| Crystal | Symmetry | Method | Result |
|---|---|---|---|
| Mg2ZnSe2S | Cmc21 | ML-HSE06 hybrid DFT | high-frequency dielectric constant 4.51 |
| KSeO3F | R-3m | ML-HSE06 hybrid DFT | high-frequency dielectric constant 2.17 |
| Li7O2Cl3 | I4/mmm | ML-r2SCAN meta-GGA | high-frequency dielectric constant 2.89 |
| RhSnSbO6 | P42nm | ML-r2SCAN meta-GGA | r2SCAN-calculated ε_inf 5.42 |
| CaCd2Sb2 | P-3m1 | ML-HSE06 hybrid DFT | high-frequency dielectric constant 12.5 |
| KLuCdTe3 | Cmcm | ML-r2SCAN meta-GGA | r2SCAN-calculated ε_inf 6.39 |
| AgTiPS5 | P2/m | ML-r2SCAN meta-GGA | r2SCAN-calculated ε_inf 7.34 |
| Nd2MoO6 | I41/acd | ML-HSE06 hybrid DFT | high-frequency dielectric constant 3.96 |
| PbZn12Cd3Te16 | I-43m | ML-r2SCAN meta-GGA | r2SCAN-calculated ε_inf 8.2 |
| BaTe2O6 | Cmcm | ML-HSE06 hybrid DFT | high-frequency dielectric constant 4.02 |
| Cu2MnSiSe4 | Pmn21 | ML-r2SCAN meta-GGA | r2SCAN-calculated ε_inf 7.84 |
| Mg3WO6 | P4/nmm | ML-r2SCAN meta-GGA | high-frequency dielectric constant 3.85 |
| CuCdF4 | I4/mcm | ML-HSE06 hybrid DFT | high-frequency dielectric constant 2.52 |
| Zr6Ti3RhSe2O26 | C2/m | ML-HSE06 hybrid DFT | high-frequency dielectric constant 5.06 |
| Y3ReO7 | C2221 | ML-r2SCAN and HSE06 | high-frequency dielectric constant 4.39 |
| MgZr2O2(PO4)2 | P21/c | ML-r2SCAN0 | high-frequency dielectric constant 2.92 |
| K2TaB4SbO12 | Cc | ML-HSE06 hybrid DFT | high-frequency dielectric constant 2.79 |
| NaSiO(OH)3 | P213 | ML-r2SCAN meta-GGA | high-frequency dielectric constant 2.28 |
| MgMoO4 | F-43m | ML-r2SCAN meta-GGA | high-frequency dielectric constant 2.12 |
| Ba3CaSi8O8Sb8 | P1 | ML-r2SCAN meta-GGA | high-frequency dielectric constant 7.60 |
| AcGaO2(CN2) | P3m1 | ML-HSE06 hybrid DFT | high-frequency dielectric constant 3.51 |
| Al2SeS2 | R3m | ML-r2SCAN meta-GGA | high-frequency dielectric constant 5.60 |
| Eu5O8 | C2/m | ML-HSE06 hybrid DFT | high-frequency dielectric constant 4.64 |
| Li6FeI8 | I4/mmm | ML-HSE06 hybrid DFT | high-frequency dielectric constant 4.05 |
| GaAlSi2N4 | I-4 | ML-r2SCAN meta-GGA | r2SCAN-calculated ε_inf 4.98 |
| CsGdMnSe3 | Cmcm | ML-HSE06 hybrid DFT | high-frequency dielectric constant 4.88 |
| Na3ScCl6 | P63/mcm | ML-HSE06 hybrid DFT | high-frequency dielectric constant 2.54 |
| LaCrO3 | Pnma | ML-r2SCAN+U and HSE06 | high-frequency dielectric constant 4.90 |
| PtZrO4 | P-421m | ML-r2SCAN meta-GGA | r2SCAN-calculated ε_inf 6.87 |
| Rb2La2Al2Zn3GeSe12 | P-1 | ML-r2SCAN meta-GGA | r2SCAN-calculated ε_inf 5.44 |
| CsAu(SeO4)2 | C2/m | ML-r2SCANh | high-frequency dielectric constant 3.02 |
| Pr5Y9Sc6S30 | P21 | ML-r2SCAN meta-GGA | high-frequency dielectric constant 7.19 |